compound & method & remark & unrelaxed work of separation [J/m²] \\
\hline
a-Al2O3 with a Ba3Zr metal gate & ML-r2SCAN meta-GGA & a learned potential made the glass & 2.54 \\
a-HfO2 with a Zn3Hf metal gate, with 7 O/nm² at the interface & ML-r2SCAN meta-GGA & a learned potential made the glass & 3.87 \\
Tc3Os on amorphous Al2O3 & ML-r2SCAN meta-GGA & a learned potential made the glass & 2.10 \\
a-ZrO2 with a largely disordered AgOs metal gate & ML-r2SCAN meta-GGA & a learned potential made the glass & 1.09 \\